Machine-learning estimates, not calculations

Crystal  Functional  Ideal work of separation [J/m²]
rhombohedral Ga₂O₃(101̄1) deposited on SnSe(010) [Cmcm]  estimated r²SCAN+rVV10  0.59
Pm-3m RbCaF3(110) on P63/mmc LiO(10-12)  estimated r²SCAN+rVV10  1.27
R-3c Zr3O(11-23) on Pmmn CuTe(001)  estimated r²SCAN+rVV10  1.9
PbF₄(001) deposited on Zn₂SnO₄(001) [spinel (100)]  estimated r²SCAN+rVV10  0.96